Estimated by a model fitted to DFT

ML-predicted HSE06 gives the first-neighbour pair formed by Na occupying one Hf site and a single Sr atom replacing Hf in monoclinic HfO2 (remark: shallow levels aren't counted) a ε(-1/-3) − E_V of 1.6 eV.

ML-estimated HSE06 gives Ca on Hf's site next to N on O's site in HfZrO4 (Pc) (an ordered alloy) (remark: shallow levels aren't counted) a location of ε(+2/+1) above the valence band edge of 1.69 eV.

estimated HSE06 gives a vacancy left by a missing N atom with a single Ga interstitial as its nearest neighbour in wurtzite GaN (P63mc) (remark: shallow levels aren't counted) a position of the 0/-1 level above the VBM of 3.17 eV.

ML-estimated HSE06 predicts that an extra Cl atom between lattice sites paired with a single C atom replacing O at nearest-neighbour distance in β-Ga2O3 (remark: shallow levels aren't counted) has a transition level above valence band (+1/0) of 3.12 eV.

estimated HSE06 gives the O vacancy directly beside Sr substituting for Ge in rutile GeO2 (remark: shallow levels aren't counted) a ε(+1/0) above the valence band maximum of 0.74 eV.

ML-HSE06 gives a nearest-neighbor pair of interstitial Cu and a V_O vacancy in α-Al2O3 (remark: shallow levels aren't counted) a ε(+3/+2) above the valence band maximum of 2.77 eV.

ML-HSE06 predicts that O in place of one C atom beside a Co atom occupying a C site in 4H-SiC (remark: shallow levels aren't counted) has a transition level above valence band (+3/+2) of 0.38 eV.

ML-predicted HSE06 gives a nearest-neighbor pair of a vacancy on the hafnium site and cadmium at a silicon site in hafnon, HfSiO4 (remark: shallow levels aren't counted) a (-1/-2) level measured from the valence band maximum of 2.06 eV.

ML-predicted HSE06 predicts that the Ti-on-Zn substitution and the N_i defect on neighbouring sites in zinc-blende ZnSe (remark: shallow levels aren't counted) has a E(+1/0) − E_VBM of 1.39 eV.

surrogate HSE06 gives Fe on Ga's site next to Y on Ga's site in crystalline InGaZnO4, with Ga and Zn ordered in rows (remark: shallow levels aren't counted) a thermodynamic charge transition level (+1/0) from the valence band of 0.45 eV.

ML-estimated HSE06 predicts that an extra F atom between lattice sites and Ag on the Ge sublattice on neighbouring sites in diamond-cubic Ge (Fd-3m) (remark: shallow levels aren't counted) has a thermodynamic charge transition level (+1/0) from the valence band of 0 eV.

ML-predicted HSE06 gives the Ge_Si-Fe_i pair in Si2N2O (Cmc21) (remark: shallow levels aren't counted) a +1/0 ionization level above the VBM of 3.11 eV.